Estimated by a model fitted to DFT

## Si-I, Li_i-Cl_i associate
ML-DFT-HSE06 results
pairing energy (positive = bound) for Cl_i⁰ + Li_i¹⁺ + e⁻ ⇌ (Cl_i–Li_i)⁰: 0.68 eV

## zincite (ZnO), Be_Zn-Ag_Zn associate
ML-DFT-HSE06 results
pairing energy (positive = bound) for Ag_Zn⁰ + Be_Zn⁰ ⇌ (Ag_Zn–Be_Zn)⁰: 0.32 eV

## monoclinic HfO2, Cu_i-B_Hf associate
ML-DFT-HSE06 results
pairing energy (positive = bound) for B_Hf⁰ + Cu_i²⁺ ⇌ (B_Hf–Cu_i)²⁺: 1.98 eV

## hexagonal GaN, Va_N-K_Ga associate
surrogate DFT-HSE06 results
pairing energy (positive = bound) for K_Ga²⁻ + Va_N¹⁺ ⇌ (K_Ga–Va_N)¹⁻: 2.58 eV

## zinc-blende InP, Nb_In-Ga_P associate
estimated DFT-HSE06 results
pairing energy (positive = bound) for Ga_P⁰ + Nb_In²⁺ ⇌ (Ga_P–Nb_In)²⁺: 0.69 eV

## beta-Si3N4 [P63/m, No. 176], Se_N-P_Si associate
estimated DFT-HSE06 results
pairing energy (positive = bound) for EF at the VBM: -0.64 eV

## theta-Al2O3, K_i-Al_i associate
ML-estimated DFT-HSE06 results
pairing energy (positive = bound) for Al_i¹⁺ + K_i¹⁻ ⇌ (Al_i–K_i)⁰: 1.58 eV

## 2H-WS2 [P63/mmc], Ta on W's site next to interstitial Be
ML-DFT-HSE06 results
pairing energy (positive = bound) for neutral pair from neutral constituents: 1.62 eV

## tetragonal SrTiO3, Sn_Sr-Ga_Sr associate
ML-estimated DFT-HSE06 results
pairing energy (positive = bound) for Fermi level at the host's own trapped hole's level: 0.18 eV

## monoclinic ZrO2 [P21/c, No. 14], H_i-C_Zr associate
ML-estimated DFT-HSE06 results
pairing energy (positive = bound) for C_Zr⁰ + H_i¹⁺ ⇌ (C_Zr–H_i)¹⁺: 1.32 eV

## HfZrO4 [Pc], Mn on Zr's site next to N on O's site, an ordered alloy
surrogate DFT-HSE06 results
pairing energy (positive = bound) for Mn_Zr⁰ + N_O¹⁺ ⇌ (Mn_Zr–N_O)¹⁺: 1.39 eV

## 4H-SiC, P_C-Al_C associate
surrogate DFT-HSE06 results
pairing energy (positive = bound) for Al_C¹⁻ + P_C¹⁺ ⇌ (Al_C–P_C)⁰: 0.33 eV

## monoclinic Ga2O3, Mn_i-Ti_Ga associate
ML-DFT-HSE06 results
pairing energy (positive = bound) for EF at midgap: -0.86 eV

## zinc-blende GaP, N_P-C_Ga associate
ML-estimated DFT-HSE06 results
pairing energy (positive = bound) for C_Ga¹⁺ + N_P⁰ ⇌ (C_Ga–N_P)¹⁺: 0.14 eV

## Ge-I, Te_Ge-As_Ge associate
ML-DFT-HSE06 results
pairing energy (positive = bound) for EF at the VBM: -0.86 eV

## α-quartz SiO2, Nb_Si-Al_Si associate
ML-predicted DFT-HSE06 results
pairing energy (positive = bound) for Al_Si¹⁻ + Nb_Si¹⁺ ⇌ (Al_Si–Nb_Si)⁰: 1.14 eV

## fluorite CaF2, N_F-B_Ca associate
ML-DFT-HSE06 results
pairing energy (positive = bound) for B_Ca¹⁺ + N_F²⁻ ⇌ (B_Ca–N_F)¹⁻: 3.27 eV

## wurtzite AlN, Ge_Al-C_Al associate
ML-predicted DFT-HSE06 results
pairing energy (positive = bound) for C_Al³⁻ + Ge_Al¹⁻ ⇌ (C_Al–Ge_Al)⁴⁻: 1.2 eV

## cubic Y2O3 [Ia-3], F on O's site next to Sr on Y's site
surrogate DFT-HSE06 results
pairing energy (positive = bound) for neutral pair from neutral constituents: 5.1 eV